ML estimates (not simulated directly).

[ML-r2SCAN+U] trigonal BiMnO(AsO4) (P3m1, No. 156), 300 K: k_L (no isotope scattering) = 2.21 W/mK
[ML-r²SCAN] orthorhombic Ca3SeS2 (Immm, No. 71), 300 K: k_L (no isotope scattering) = 11.4 W/mK
[ML-r2SCAN+U] monoclinic Zn2Mo3O8 (C2/c, No. 15), 300 K: k_L (no isotope scattering) = 10.4 W/mK
[ML-r²SCAN] triclinic CaY4Zr2GeTe12 (P1, No. 1): isotopically pure average lattice thermal conductivity at room temperature (r2SCAN, BTE) = 0.85 W/mK
[ML-r2SCAN+rVV10] Cd3InSiSbTe5 (P21), at 300 K: k_L (no isotope scattering) = 1.81 W/mK
[ML-r2SCAN+rVV10] tetragonal Li3Mg2AgGe2Te8 (I-42m, No. 121): isotopically pure average lattice thermal conductivity at room temperature (r2SCAN, BTE) = 1.79 W/mK
[ML-r²SCAN] tetragonal Mg3Sn8P2 (P41212, No. 92), 300 K: k_L (no isotope scattering) = 2.11 W/mK
[ML-r2SCAN+U] monoclinic CuSO4·Be2O (C2/c, No. 15), 300 K: k_L (no isotope scattering) = 5.0 W/mK